A machine-learned model estimated all of the following values to approximate the stated functional; they are not calculations or measurements. Some random noise has been added.

Turning to Cd on Si's site next to In on Si's site in 3C-SiC (F-43m), the ML-HSE06 hybrid DFT pair binding energy (neutral defects, positive if bound) amounts to about 0.0 eV.
The pair binding strength (energy by which the neutral pair lies below its separate neutral constituents) for silver on the Mo sublattice directly beside an adsorbed zirconium atom in 1L MoS2, according to ML-HSE06 hybrid DFT, is about 6.3 eV.
For reference, the ML-HSE06 hybrid DFT defect-defect binding energy for one iron atom in place of a host Mo atom immediately neighbouring chlorine at a site normally held by S in 1L MoS2 (remark: all defects neutral) is 2.2 eV.
Within ML-HSE06 hybrid DFT, the pairwise binding energy for the first-neighbour pair formed by the palladium adatom and an extra niobium atom on the monolayer in 1L MoS2 (remark: all defects neutral) comes to 0.81 eV.
With exchange and correlation described by ML-HSE06 hybrid DFT, the complex binding energy for neutral pair from neutral constituents (positive if bound) for the V$_\text{C}$–Au$_\text{Si}$ center in 3C-SiC (F-43m, cubic) is 5.6 eV.
We report the ML-HSE06 hybrid DFT binding energy of the complex (neutral pair from neutral constituents, > 0 is attractive) for a Hf–As defect pair (Hf<sub>Cu</sub>–As<sub>O</sub>) in cuprite (red copper oxide) as about 1.4 eV.
The binding energy (positive means attraction) for neutral defects that ML-HSE06 hybrid DFT assigns to interstitial Cr next to interstitial Mo in 3C-SiC (F-43m) is about 2.8 eV.
The ML-HSE06 hybrid DFT number for the binding energy (neutral pair from neutral constituents, energy cost of separating the pair) of the magnesium-cadmium pair (Mg(Al)–Cd(Al)) in aluminum nitride (AlN) is 1.13 eV.
Evaluating the binding energy E_b (neutral pair from neutral constituents, > 0 is attractive) for a pair made of cobalt replacing boron and the aluminum interstitial in zinc-blende BAs with ML-HSE06 hybrid DFT gives 2.3 eV.
Checked the ML-HSE06 hybrid DFT binding energy (positive if they attract) (between neutral defects) for a tungsten interstitial defect complexed with a copper interstitial defect in bixbyite In2O3 and got about -0.1 eV.
System: substitutional phosphorus on the Se site and an extra sodium atom on the monolayer side by side in 1L MoSe2; functional: ML-HSE06 hybrid DFT; association energy (energy released on pairing, with all species neutral): about 2.10 eV.
In ML-HSE06 hybrid DFT, the Eb (neutral pair from neutral constituents, positive means attraction) associated with Sn on In's site next to interstitial Pt in zinc-blende InP (F-43m) is 0.6 eV.
